Output of a DFT surrogate for materials that may not exist.

## Pb3B2O6 (P-1), Zn_i
an ML model of the study of a defect (r2SCAN, against HSE06's band edges) results
remark: further charges may be stable
ΔE_f of the defect at midgap under optimal growth conditions for its formation: 1.86 eV